At the ML-r²SCAN+rVV10 level, amorphous silicon aluminum zirconium oxynitride (Si$_{0.61}$Al$_{0.25}$Zr$_{0.14}$O$_{0.75}$N$_{0.75}$) (remark: a learned potential made the glass) shows a Young's modulus of 164 GPa. According to ML-DFT-PBEsol, La$_{6}$CSe$_{5}$ (C2/m) has a phonon-limited resistivity at 300 K of 31.8 μΩ cm. At the ML-r²SCAN with HSE06 band edges level, Li on Mg's site in CaMg3(CO3)4 (R32) (remark: further charges may be stable) shows a transition level above valence band (0/-1) of 1.90 eV. According to ML-hybrid DFT (HSE06), Li$_{4}$BiScO$_{6}$ (C2) has a predicted band gap of 3.80 eV. At the ML-r²SCAN+rVV10 level, RbHgCl$_{2}$ (Cmc2$_{1}$) shows a predicted band gap of 1.72 eV. At the ML-r²SCAN+rVV10 with HSE06 band edges level, a Cl$_\text{Se}$ center in Mg$_{3}$Se$_{2}$S (Cc) (remark: further charges may be stable) shows a transition level above valence band (+1/0) of 3.71 eV. According to ML-DFT (r2SCAN), a dilute Ge impurity in Ag (Fm$\bar{3}$m) has a heat of solution from its element of 0.46 eV. At the ML-r²SCAN with HSE06's shift level, amorphous Hf88Ba12 oxide (remark: a learned potential made the glass; this method failed a lab check) shows a predicted Tauc gap of 5.51 eV. According to ML-r²SCAN+rVV10 with HSE06 band edges, the K (110)/polar orthorhombic hafnia-structured ZrO$_{2}$ (210) interface has an electron barrier of 0.80 eV. At the ML-r²SCAN+U level, As2SBr4 (C2/c) shows a hole mass of 2.26 m_e. At the ML-DFT (r2SCAN) level, amorphous Al56Ga25Sr19 oxide (remark: a learned potential made the glass) shows a static dielectric constant of 9.6. According to ML-r²SCAN+rVV10 with HSE06 band edges, 1L-PtSe$_{2}$/Hf (0001) (remark: this method failed a lab check) has an electron barrier of 1.34 eV.